{"compound": "SrSiO₃", "space_group": "Pm-3m", "system": "O monovacancy", "method": "an ML model of the study of a defect (r2SCAN, against HSE06's band edges)", "remark": "further charges may be stable", "defect formation enthalpy at mid-gap E_F under the growth conditions most favourable to the defect [eV]": -0.45}
{"compound": "Sm₃FeAlS₇", "space_group": "P6₃", "system": "S monovacancy, at the defect's most favorable μ limit", "method": "ML-r2SCAN with HSE06 band edges", "remark": "further charges may be stable", "formation energy ΔE_f with the Fermi level at the center of the bandgap [eV]": 1.99}